Predictions of a model fitted to DFT (not first-principles results).

When C on P's site in SrP3 (C2/m) (in the growth that favours it most) is calculated with ML-r²SCAN with HSE06 band edges (remark: further charges may be stable), the E_form (EF at midgap) is 2.01 eV.
We ran ML-r²SCAN with HSE06 band edges on the point defect In_Ge in InGe3N5 (P21/c, #14) (defect formation energy minimized over growth conditions) (remark: further charges may be stable) and found that its E_form (EF at midgap) is 2.38 eV.
When the point defect Na_Mg in Bi2Mg2Ba (P-3m1, #164) (defect formation energy minimized over growth conditions) is calculated with ML-r²SCAN+rVV10 with HSE06 band edges (remark: further charges may be stable), the E_form (EF at midgap) is 0.15 eV.
When interstitial O in Bi16O25 (P1) (in the growth that favours it most) is calculated with ML-r²SCAN with HSE06 band edges (remark: further charges may be stable), the E_form (EF at midgap) is 0.14 eV.
When the point defect H_i in ZnSb (Pbca, #61) (defect formation energy minimized over growth conditions) is calculated with ML-r²SCAN with HSE06 band edges (remark: further charges may be stable), the E_form (EF at midgap) is 1.66 eV.
We ran ML-r²SCAN+rVV10 with HSE06 band edges on the point defect F_i in SiS2 (Fdd2, #43) (defect formation energy minimized over growth conditions) (remark: further charges may be stable) and found that its E_form (EF at midgap) is 1.16 eV.
When the point defect Se_F in AlLi3F6 (Pna21, #33) (defect formation energy minimized over growth conditions) is calculated with ML-r²SCAN with HSE06 band edges (remark: further charges may be stable), the E_form (EF at midgap) is 2.91 eV.
When the point defect P_Se in Th2Se5 (Pbcn, #60) (defect formation energy minimized over growth conditions) is calculated with ML-r²SCAN with HSE06 band edges (remark: further charges may be stable), the E_form (EF at midgap) is 0.52 eV.
When the point defect C_O in Ti4ZrPb5O15 (Cmm2, #35) (defect formation energy minimized over growth conditions) is calculated with ML-r²SCAN with HSE06 band edges (remark: further charges may be stable), the E_form (EF at midgap) is 4.22 eV.
We ran ML-r²SCAN with HSE06 band edges on the point defect O_i in CaO (P63mc, #186) (defect formation energy minimized over growth conditions) (remark: further charges may be stable) and found that its E_form (EF at midgap) is 1.44 eV.
We ran an ML model of the study of a defect (r²SCAN, against HSE06's band edges) on Sn on Sb's site in Ag3SbS4 (Pmn21) (remark: further charges may be stable) and found that its E_form (mid-gap Fermi level, growth conditions favoring the defect) is 0.43 eV.
When the point defect N_O in PoO2 (Pnma, #62) (defect formation energy minimized over growth conditions) is calculated with ML-r²SCAN with HSE06 band edges (remark: further charges may be stable), the E_form (EF at midgap) is 3.23 eV.
When the point defect H_i in Zr3HfO8 (P1, #1) is calculated with an ML model of the study of a defect (r²SCAN, against HSE06's band edges) (remark: further charges may be stable), the E_form (mid-gap Fermi level, growth conditions favoring the defect) is 0.96 eV.
When the point defect In_Sn in SnPO3F (P21/c, #14) (defect formation energy minimized over growth conditions) is calculated with ML-r²SCAN+rVV10 with HSE06 band edges (remark: further charges may be stable), the E_form (EF at midgap) is 1.01 eV.
When the point defect Vac_B in Ga3Ba15BSb10 (P63/m, #176) (defect formation energy minimized over growth conditions) is calculated with ML-r²SCAN+rVV10 with HSE06 band edges (remark: further charges may be stable), the E_form (EF at midgap) is 0.58 eV.
When the point defect N_O in YBaKSi2O7 (P21/c, #14) (defect formation energy minimized over growth conditions) is calculated with ML-r²SCAN with HSE06 band edges (remark: further charges may be stable), the E_form (EF at midgap) is 1.31 eV.
When the point defect Ir_O in V2MgRb2Cs4O8Te (P-3m1, #164) is calculated with an ML model of the study of a defect (r²SCAN, against HSE06's band edges, with one trapped carrier's self-interaction removed) (remark: further charges may be stable), the E_form (mid-gap Fermi level, growth conditions favoring the defect) is 3.09 eV.
When Nb on S's site in CaSO3 (Pnma) (in the growth that favours it most) is calculated with ML-r²SCAN with HSE06 band edges (remark: further charges may be stable), the E_form (EF at midgap) is 3.20 eV.
When the point defect O_i in NbNa3O4 (Cm, #8) (defect formation energy minimized over growth conditions) is calculated with ML-r²SCAN with HSE06 band edges (remark: further charges may be stable), the E_form (EF at midgap) is 1.72 eV.
When the point defect Vac_S in Zn2S3 (Pmn21, #31) (defect formation energy minimized over growth conditions) is calculated with ML-r²SCAN with HSE06 band edges (remark: further charges may be stable), the E_form (EF at midgap) is 1.16 eV.
When the point defect F_O in BeZn2O3 (Imm2, #44) (defect formation energy minimized over growth conditions) is calculated with ML-r²SCAN with HSE06 band edges (remark: further charges may be stable), the E_form (EF at midgap) is -0.39 eV.
When Zn vacancy in LiZn2ScS4 (R-3m) (in the growth that favours it most) is calculated with ML-r²SCAN+rVV10 with HSE06 band edges (remark: further charges may be stable), the E_form (EF at midgap) is 0.61 eV.
When interstitial H in ZrO2 (Pca21) (in the growth that favours it most) is calculated with ML-r²SCAN with HSE06 band edges (remark: further charges may be stable), the E_form (EF at midgap) is 0.98 eV.
When the point defect Sn_Sb in AgCaSb (Pnma, #62) (defect formation energy minimized over growth conditions) is calculated with ML-r²SCAN with HSE06 band edges (remark: further charges may be stable), the E_form (EF at midgap) is -0.02 eV.